Surrogate-model predictions for known or invented materials.

We ran ML-DFT (r2SCAN) on monoclinic Mg15B19C2 (C2/m, #12) and found that its predicted band-gap energy is 0.0 eV.